Learned estimates of DFT results for possibly hypothetical materials

CsBiMnSe3 [P21/m] by ML-r²SCAN+rVV10 -> E_form -0.90 eV per atom
cubic Fr2DyCdF6 [Fm-3m] by ML-r²SCAN -> E_form -3.21 eV per atom
monoclinic Co(NH3)2F3 [C2/m] by ML-r²SCAN+U+rVV10 -> E_form -1.09 eV per atom
tetragonal La2YAu4Rh3 [P-4m2] by ML-r²SCAN -> E_form -0.69 eV per atom